Estimates, from a fitted model

For each compound: ML-estimated lattice constant a [Å]; ML-estimated volume per atom [Å^3]; ML-estimated bulk modulus B [GPa]; ML-estimated thermal conductivity [W m⁻¹ K⁻¹]
Mn0.92As0.08 (I-43m, #217) | 8.06 12.79 120 5.3
GdB2Cl0.96Br0.04O4 (P4/mmm, #123) | 6.79 13.13 90 3.7
SmPd2Si2 (P4/nmm, #129) | 4.178 17.18 130 29
YbIn3B4O12 (R32, #155) | 8.94 10.67 160 5.8
SrMn2Bi2 (P-3m1) | 4.683 29.7 37 3.4
SZnIn (P4/nmm, #129) | 4.009 21.9 43 8.0
LiGe2Ir2 (I4/mmm, #139) | 4.804 15.17 150 11
ZnP4H4S6 (R-3, #148) | 11.14 19.18 15 2.0
CaGd2Mn2O7 (P42/mnm, #136) | 6.140 12.04 150 2.3
LaRhSe2 (P41, #76) | 6.213 22.4 78 2.4
TaPtCF (P63/mmc, #194) | 3.427 12.94 190 11
silver arsenide (P-3c1, #165) | 6.63 17.71 90 21
CeCuTl (P-62m, #189) | 7.50 23.3 63 2.8
Sr2NiO3FeAs (P4/nmm, #129) | 3.947 15.69 90 2.6
MoSeF4 (R3m, #160) | 8.46 17.84 15 1.3
KTbTe2 (R-3m) | 4.484 35.3 30 1.9
AlFe2B (Fm-3m, #225) | 6.015 10.16 190 14
SnIr3 (Pm-3m, #221) | 4.061 15.26 270 15
MgNi3N (Pm-3m) | 3.766 10.91 160 16
LuTlPt (P-62m, #189) | 7.62 20.9 110 12
Fe6.65Ni2.35S8 (Fm-3m, #225) | 7.11 14.90 90 2.9
Ag2TiFeP3O12 (P213, #198) | 8.63 12.20 100 1.7
CeCd2 (Fd-3m) | 7.22 25.9 53 13
LiCCo3 (P-62m, #189) | 4.238 10.16 160 12
CeCd2Co4 (I4/mmm, #139) | 6.80 16.04 110 7.7
Zn8Ga5 (I-43m) | 9.40 16.49 74 46
Rb2TeH6 (P-3m1) | 7.02 20.2 10 1.8
cesium cadmium triiodide (P63/mmc, #194) | 8.82 42.2 13 0.35
Fe2TePb3O9 (Pm-3m) | 4.651 12.77 130 2.5
YIr2Ge2 (I4/mmm, #139) | 4.133 17.27 160 19
LuRh3B2 (P6/mmm, #191) | 5.390 12.76 240 24
Rh7V6 (R-3m, #166) | 3.076 13.64 230 23